Output of a DFT surrogate for possibly hypothetical materials (not calculations):

Crystal  Space group  Case  Functional  Remark  (1+/0) donor level above the valence band [eV]
yttrium(III) selenide (Y₂Se₃)  Fddd  N substitutional on Se  ML-r2SCAN+rVV10 with HSE06 band edges  further charges may be stable  0.1
AgAlSnS₄  Imma  As substitutional on S  ML-DFT-HSE06  further charges may be stable  0.6
GeSiS₃  P2₁/c  Nb substitutional on Ge  ML-DFT-HSE06  further charges may be stable  1.1
BaVO₃  I4/mmm  antisite vanadium on the Ba sublattice  ML-DFT-HSE06  further charges may be stable  1.4